Values estimated by a neural network for possibly hypothetical materials (not simulated directly).

* Ca3Ge2P4 (P21/c), S on P's site, in the growth that favours it most: ML-r2SCAN with HSE06 band edges (remark: further charges may be stable) energy of formation for net charge -1 with the electron chemical potential at the VBM 2.9 eV
* CuAu(101)–Ta-terminated TaB$_2$(0001) interface: ML-r2SCAN+rVV10 interfacial distance 2.2 Å
* RbLaSnS$_4$ (P2$_1$/m, No. 11): ML-r2SCAN + spin-orbit coupling magnitude of the conduction-band spin splitting 0 meV
* Na$_2$Ba$_2$SrAl$_4$F$_{20}$ (P2$_1$/c, No. 14): ML-DFT (r2SCAN) r2SCAN band gap without spin-orbit coupling 8.2 eV
* BaCr(SeO$_4$)$_2$ (P2$_1$/c, No. 14): ML-DFT (r2SCAN) universal elastic anisotropy index 0.9
* MnSeF$_2$ (C2, No. 5): ML-r2SCAN+rVV10 vibrational free energy at 100 K 35 meV per atom
* YBeFeB$_2$C (I$\bar{4}$m2, No. 119): ML-DFT (r2SCAN) elastic tensor component C$_{12}$ 125 GPa
* CsRbSn$_2$Sb$_2$ (P31m, No. 157): ML-r2SCAN+rVV10 and r2SCAN IR intensity of the most intense mode 194 km/mol
* Pd$_3$Se$_2$ (R32, No. 155): ML-r2SCAN+rVV10 optical absorption per unit volume of a small spherical particle in water between 400 and 700 nm 23 μm²/μm³
* Cr2Co3Ni4 (C2/m): ML-DFT (r2SCAN) theoretical density 8.6 g/cm³
* Ca$_8$RhAg$_2$ (C2/m, No. 12): ML-r2SCAN+rVV10 ρλ 25 ×10⁻¹⁶ Ω m²
* La$_6$SiZn$_5$ (Immm, No. 71): ML-DFT (r2SCAN) smallest principal Drude plasma energy ħω_p 2.4 eV
* Nd$_3$Al$_2$I$_2$ (C2/m, No. 12): ML-r2SCAN+rVV10 elastic tensor component C$_{33}$ 79 GPa
* Cs$_2$Ag$_2$ZrSe$_4$ (C222, No. 21): ML-r2SCAN+rVV10 VB1–VB2 splitting 0.28 eV
* Ba$_3$Mg$_2$Fe(CO$_3$)$_6$ (P$\bar{1}$, No. 2): ML-r2SCAN+U and HSE06 phonon contribution to the static permittivity 5
* OB$_2$S$_2$ (Pmmn, No. 59): ML-DFT (r2SCAN) highest zone-centre LO frequency 1286 cm-1